# Machine-learning estimates for known or invented materials (not first-principles results)

* Na4Li2Fe2O5 [P31m]: ML-r2SCAN+U and HSE06 static dielectric constant ε_0 9.2
* Rb8Br3Cl4F [C2/m]: ML-r2SCAN+rVV10 predicted electronic band gap 5.01 eV
* PtSr4I4 [C2/m]: ML-r2SCAN+rVV10 predicted electronic band gap 0.03 eV
* Sr2P2TeO9 [P-1], vacant O site (Va_O): ML-HSE06 (remark: further charges may be stable) (0/+) defect level above the top of the valence band 2.86 eV